These calculated values have been blurred a little, so none is exact

Cl_O–F_O in wurtzite zinc(II) oxide (P63mc) was studied in approximate HSE06 hybrid DFT, where its E_bind for Fermi level at the conduction band minimum (energy cost of separating the pair) equals -0.64 eV.

Ag_i migration in yttrium trifluoride (Pnma) (orthorhombic, q=0, unpaired electrons: 1) was studied in approximate r2SCAN meta-GGA, where its migration energy barrier along the [0 1 0] direction equals 0.26 eV.

Mg_Si–Sc_Si in 4H-silicon carbide was studied in approximate HSE06 hybrid DFT, where its (−2/−3) defect level above the top of the valence band equals 1.52 eV.

Within approximate HSE06 hybrid DFT, Y on La's site next to interstitial H in hexagonal La2O3 (P-3m1) is found to have an E_bind for Y_La^× + H_i′ ⇌ (Y_La-H_i)′ (energy cost of separating the pair) of -0.27 eV.

Within approximate HSE06 hybrid DFT, diffusion of the Mg_Ti-V_Ti complex in titania (I41/amd) (anatase, q=-6) (remark: The guest and the vacancy have formal charges of one sign, so they may repel, and be kept together only by the definition) is found to have a migration energy barrier along the [0 1 0] direction of 2.52 eV.

Within approximate HSE06 hybrid DFT, Mg_Ga–Zn_Ga in wurtzite gallium(III) nitride (P63mc) is found to have a (−1/−2) defect level above the top of the valence band of 1.48 eV.

Within approximate HSE06 hybrid DFT, Ca on La's site next to a vacancy of O in rhombohedral LaAlO3 (R-3c) is found to have an E_bind for Ca_La′ + V_O^× ⇌ (Ca_La-V_O)′ (energy cost of separating the pair) of 0.53 eV.

Ti_Hf–Y_Hf in monoclinic hafnium dioxide (P21/c) was studied in approximate HSE06 hybrid DFT (remark: the host may rearrange around Ti_Hf–Y_Hf(+1)), where its (+1/0) defect level above the top of the valence band equals 0.62 eV.

Cl_Se–H_i in 2H-tungsten diselenide was studied in approximate HSE06 hybrid DFT, where its E_bind for Fermi level at the conduction band minimum (energy cost of separating the pair) equals 0.92 eV.

Hf_Si–Li_i in low quartz (silicon dioxide) was studied in approximate HSE06 hybrid DFT, where its E_bind for Hf_Si^× + Li_i^• ⇌ (Hf_Si-Li_i)^• (energy cost of separating the pair) equals -0.07 eV.

Be_Al–Be_Al in wurtzite aluminum nitride was studied in approximate HSE06 hybrid DFT (remark: the host may rearrange around Be_Al–Be_Al(+1)), where its E_bind for Be_Al^× + Be_Al^× + h⁺ ⇌ (Be_Al-Be_Al)^• (energy cost of separating the pair) equals 1.08 eV.

Within approximate HSE06 hybrid DFT, Sn_Ga–Sn_Ga in beta-gallia (C2/m) is found to have an E_bind for neutral pair from neutral constituents (energy cost of separating the pair) of -0.7 eV.

Al on Zr's site next to Y on Zr's site in HfZrO4 (Pc) (an ordered alloy) was studied in approximate HSE06 hybrid DFT, where its E_bind for neutral pair from neutral constituents (energy cost of separating the pair) equals 1.62 eV.

Ge_Al–V_Al in α-aluminium oxide was studied in approximate HSE06 hybrid DFT (remark: Ge_Al–v_Al(+2) can rearrange into a lower defect; the host may rearrange around Ge_Al–v_Al(+2); Ge_Al–v_Al can rearrange into a lower defect; v_Al(+3) can rearrange into a lower defect; the host may rearrange around v_Al(+3); v_Al can rearrange into a lower defect), where its E_bind for Fermi level at the valence band maximum (energy cost of separating the pair) equals -0.65 eV.

Within approximate HSE06 hybrid DFT, F_O–F_O in monoclinic zirconium oxide (remark: at or just beyond a band edge in HSE06) is found to have an acceptor ionization energy (0/−1) of 5.8 eV.

Within approximate HSE06 hybrid DFT, O_P–V_P in zincblende indium(III) phosphide (remark: the host may rearrange around O_P–v_P(+2); the host may rearrange around O_P–v_P(0)) is found to have a (+2/0) defect level above the top of the valence band of 0.59 eV.

Within approximate HSE06 hybrid DFT, Zn_Ga–V_Ga in IGZO (P2/m) (ordered mixed crystal) (remark: the host may rearrange around Zn_Ga–v_Ga(-1)) is found to have a (−1/−3) defect level above the top of the valence band of 1.74 eV.

Within approximate HSE06 hybrid DFT, Mg_Cu–Zn_Cu in dicopper oxide (Pn-3m) (remark: the host may rearrange around Mg_Cu–Zn_Cu(0)) is found to have an E_bind for neutral pair from neutral constituents (energy cost of separating the pair) of 1.31 eV.

Ru migration by the interstitial mechanism in C (Fd-3m) (diamond-cubic, charge 0, unpaired electrons: 2) was studied in approximate HSE06 hybrid DFT (remark: If the spin changes on the way, to 0 unpaired electrons, the barrier in r2SCAN could be as low as 4.01 eV; If the spin changes on the way, to 0 unpaired electrons, the barrier in HSE06 could be as low as 3.85 eV), where its ΔEm for 3D migration equals 4.18 eV.

V_N–H_i in h-boron nitride (P63/mmc) was studied in approximate HSE06 hybrid DFT, where its acceptor ionization energy (0/−1) equals 4.38 eV.

Sb_Ge–V_Ge in rutile germanium oxide (P42/mnm) was studied in approximate HSE06 hybrid DFT (remark: the host may rearrange around Sb_Ge–v_Ge(0)), where its (0/−2) defect level above the top of the valence band equals 1.63 eV.

Within approximate r2SCAN meta-GGA, Cl migration by the interstitial mechanism in HfSiO4 (I41/amd) (zircon-type, charge +1) (remark: The lowest form's or the saddle's largest moves, in the smaller cell and then in HSE06, add up to over 0.8 Å, so HSE06's value is less sure) is found to have a migration energy barrier along the [0 0 1] direction of 0.25 eV.

Ru_i migration in scandium(III) oxide (Ia-3) (bixbyite, q=+1, unpaired electrons: 1) was studied in approximate r2SCAN meta-GGA, where its ΔEm for 3D migration equals 2.06 eV.

Within approximate r2SCAN meta-GGA, H_i migration in zirconium orthosilicate (I41/amd) (zircon-type, q=+1) is found to have a migration energy barrier along the [0 0 1] direction of 0.15 eV.

Ge_Si–Ni_i in diamond cubic silicon (Fd-3m) was studied in approximate HSE06 hybrid DFT (remark: Ge_Si–Ni_i(+1) is lower with its parts further apart; Ge_Si–Ni_i(0) is lower with its parts further apart), where its (+1/0) defect level above the top of the valence band equals -0.34 eV.

Al_Mg–Sc_Mg in B1 magnesia was studied in approximate HSE06 hybrid DFT, where its E_bind for Al_Mg^• + Sc_Mg^• ⇌ (Al_Mg-Sc_Mg)^•• (energy cost of separating the pair) equals -0.49 eV.

In on Ge's site next to Si on Ge's site in diamond-cubic Ge (Fd-3m) was studied in approximate HSE06 hybrid DFT, where its E_bind for In_Ge′ + Si_Ge^× ⇌ (In_Ge-Si_Ge)′ (energy cost of separating the pair) equals -0.01 eV.

Si_As–Si_As in ZB gallium(III) arsenide was studied in approximate HSE06 hybrid DFT, where its E_bind for Si_As′ + Si_As′ + 2 h⁺ ⇌ (Si_As-Si_As)^× (energy cost of separating the pair) equals 0.49 eV.